1. Ca$_2$Ga$_2$O$_5$ (space group P$\bar{3}$m1), neutral point defect v$_{O}$, in the oxygen-rich limit: ML-r2SCAN+rVV10 defect formation energy 4.0 eV